Ba2Al3Co4O14 (R3) by ML-r2SCAN+U => linear pressure coefficient of E_g -11 meV/GPa
Cu2AuSiP3S (Cm) by ML-r²SCAN => linear pressure coefficient of E_g 4 meV/GPa
CsCuTe6 (P-1) by ML-r2SCAN+rVV10 => linear pressure coefficient of E_g -100 meV/GPa
FrRbZnF5 (P1) by ML-r²SCAN => linear pressure coefficient of E_g -35 meV/GPa
GaAs10H7O6 (P-1) by ML-r2SCAN+rVV10 => linear pressure coefficient of E_g -165 meV/GPa
SrGe2F8 (I-4) by ML-r²SCAN => linear pressure coefficient of E_g -37 meV/GPa
nickelbischofite (NiCl2·6H2O) by ML-r2SCAN+U => linear pressure coefficient of E_g 25 meV/GPa
SrCaB2C2N6 (P1) by ML-r²SCAN => linear pressure coefficient of E_g 1 meV/GPa